Estimated by a model fitted to DFT

ML-predicted r²SCAN+rVV10 gives cubic TaN(100) on top of cubic HoTl(110) an interface separation energy of 2.12 J m-2.

ML-predicted r²SCAN+rVV10 predicts that cubic Ge(100) on top of cubic BP(100) has an interface separation energy of 2.15 J m-2.

ML-predicted r²SCAN+rVV10 predicts that orthorhombic CaTi2O4(010) on top of cubic VN(100) has an interface separation energy of 2.19 J m-2.

ML-predicted r²SCAN+rVV10 predicts that I4/mcm Hf2Ge(101) on Fddd BaAu2P4(001) (remark: this method failed a lab check: work of separation) has an interface separation energy of 2.92 J m-2.

ML-predicted r²SCAN+rVV10 predicts that body-centered cubic Mo(110) on top of rhombohedral KLaO2(10-14) (remark: this method failed a lab check: work of separation) has an interface separation energy of 0.96 J m-2.

ML-predicted r²SCAN+rVV10 gives I4/mmm In(101) on I41/amd Sn(110) an interface separation energy of 1.07 J m-2.

ML-predicted r²SCAN+rVV10 predicts that Pnnm Zr2Se(010) on Fm-3m CoSi2(111) has an interface separation energy of 3.36 J m-2.

ML-predicted r²SCAN+rVV10 gives monoclinic TaS3(10-1) on top of rhombohedral RbNdS2(10-14) (remark: this method failed a lab check: work of separation) an interface separation energy of 0.36 J m-2.